A machine-learned model estimated all of the following values to approximate the stated functional; they are not calculations or measurements. Some random noise has been added.

Evaluating the relaxed separation work for an interface holding 6.7 atoms/nm² of C between Re(0001) and zircon-type YVO4(100) (remark: this method failed a lab check: a work of adhesion's change between two substrates) with ML-predicted r2SCAN+rVV10 gives about 0.7 J/m2.
Within the ML-predicted r2SCAN+rVV10 approximation, the relaxed work of adhesion for Ni(001) in contact with delafossite-type PtCoO2(01-12) across an interface containing 1.4e15 C atoms per square centimetre (remark: this method has passed no lab check, and failed one on pairs that react) takes the value about 1.2 J/m².
ML-predicted r2SCAN puts the segregation energy (energy change on moving the dopant from inside the semiconductor to its most stable interface site) for the LaSi (FeB type)/Ge(001) heterointerface hosting a single Pt interstitial (remark: an idealized interface) at about -2.5 eV.
Using ML-predicted r2SCAN+rVV10, we find that the work of adhesion (energy per area to part the interface into relaxed surfaces, leaving the impurity where the energy is lower) for Ga2O3(100) (β-gallia structure) coated with Ir(001), with Ti impurities at 8.5e14 cm⁻² at the boundary (remark: this method failed a lab check: a work of adhesion's change between two substrates) is about 2.6 J/m².
In the case of Ca(111) on C-ended WC(0001) (tungsten carbide structure) with an amount of B equivalent to 1.57 ML where the two meet (remark: not checked against measurements), the relaxed separation work (lower of the values for leaving the impurity on the film or on the substrate) from ML-predicted r2SCAN is 1.9 J/m².
Checked the ML-predicted r2SCAN work of separation for rutile-type IrO2(101) covered first with 1.3e15 atoms/cm² of Mg and then with Au(001) (remark: not checked against measurements) and got 2.44 J/m².
Within the ML-predicted r2SCAN approximation, the segregation energy (final minus initial energy as the dopant leaves the semiconductor interior for the best interface site) for the ZrW2/Si(001) heterointerface hosting substitutional Ga on the Si site (remark: an idealized interface) takes the value about -1.49 eV.
